Values estimated by a neural network for real and hypothetical materials

[ML-r²SCAN] orthorhombic Ca4PdAuN2 (Amm2): 450 nm reflectance = 40.7 %